Estimates for ideal, clean interfaces

Task: estimate the ML-r²SCAN+rVV10 result for P-6m2 MoC(10-10)/P-43m Cu3NbSe4(100) (remark: this method failed a lab check: work of separation).
Answer: work of interfacial separation 1.1 J/m2

Task: estimate the ML-r²SCAN+rVV10 result for Fm-3m Co2FeSi(100)/Fm-3m Co2FeAl(100).
Answer: work of interfacial separation 6.37 J/m2

Q: What does ML-r²SCAN+rVV10 give for I4/mcm W5Si3(100)/Pna2_1 BeSiN2(010) (remark: this method failed a lab check: work of separation)?
A: The work of interfacial separation is 2.23 J/m2.

Q: What does ML-r²SCAN+rVV10 give for P4_2/mnm V8N(110)/Fmmm Cs2P3(111) (remark: this method failed a lab check: work of separation)?
A: The work of interfacial separation is 1.09 J/m2.

Task: estimate the ML-r²SCAN+rVV10 result for Pm-3m BaNbO3(111)/P6_3/mmc Pt2Si3(0001).
Answer: work of interfacial separation 2.59 J/m2

Q: What does ML-r²SCAN+rVV10 give for P4mm BaTiO3(100)/I-4 ZnIn2Se4(100)?
A: The work of interfacial separation is 0.37 J/m2.

Task: estimate the ML-r²SCAN+rVV10 result for Fm-3m Th(111)/P-6m2 NbN(10-12).
Answer: work of interfacial separation 4.05 J/m2

Task: estimate the ML-r²SCAN+rVV10 result for Pnma Pt3Ge2(001) on Imm2 Cu2SnTe3(101).
Answer: work of interfacial separation 1.09 J/m2

Q: What does ML-r²SCAN+rVV10 give for Pm-3n Nb3Pt(110) on C2/c Ta6S(10-1)?
A: The work of interfacial separation is 5.13 J/m2.

Q: What does ML-r²SCAN+rVV10 give for Fm-3m NbN(100) on R-3m CaCN2(11-20) (remark: this method failed a lab check: work of separation)?
A: The work of interfacial separation is 1.08 J/m2.

Q: What does ML-r²SCAN+rVV10 give for I4/mmm WSi2(001)/C2/m Nb6C5(110)?
A: The work of interfacial separation is 3.39 J/m2.

Q: What does ML-r²SCAN+rVV10 give for Pm-3m SrHg(110)/P6_3/mmc SrAgP(10-10) (remark: this method failed a lab check: work of separation)?
A: The work of interfacial separation is 1.06 J/m2.

Task: estimate the ML-r²SCAN+rVV10 result for P6_3/mmc Ti2AlC(0001)/R-3c NdAlO3(0001) (remark: this method failed a lab check: work of separation).
Answer: work of interfacial separation 2.39 J/m2

Q: What does ML-r²SCAN+rVV10 give for P63/mmc Ti3SiC2(0001) on Pm-3m LuMg(111)?
A: The work of interfacial separation is 4.12 J/m2.

Q: What does ML-r²SCAN+rVV10 give for Pnma FeB(210) on Pm-3m ErMg(110)?
A: The work of interfacial separation is 2.96 J/m2.

Q: What does ML-r²SCAN+rVV10 give for Re(0001) deposited on Cu2O(111) (remark: this method failed a lab check: a work of adhesion's change between two substrates)?
A: The work of separation (WoS) is 2.89 J/m2.